Rough figures, taken from calculations and perturbed at random

2H-MoS2 (#194), P_{S}-Vac_{S} associate
functional: approximate HSE06 hybrid DFT
remark: P_S–v_S(-2) has its parts in two layers; P_S–v_S(-3) has its parts in two layers
transition level below conduction band (-2/-3): 0.03 eV

w-AlN, Ca_{Al}-Vac_{Al} associate
functional: approximate HSE06 hybrid DFT
remark: the host may rearrange around Ca_Al–v_Al(0); the host may rearrange around Ca_Al–v_Al(-1); Ca_Al–v_Al can rearrange into a lower defect
transition level below conduction band (0/-1): 3.57 eV

beta-Ga2O3 (C2/m), Zr on Ga's site next to a vacancy of O
functional: approximate HSE06 hybrid DFT
remark: at or just beyond a band edge in HSE06
transition level below conduction band (0/-1): -0.26 eV

β-Si3N4, B_{Si}-Si_{N} associate
functional: approximate HSE06 hybrid DFT
remark: B_Si–Si_N(0) can rearrange into a lower defect; B_Si–Si_N(-2) can rearrange into a lower defect; B_Si–Si_N can rearrange into a lower defect
transition level below conduction band (0/-2): 1.39 eV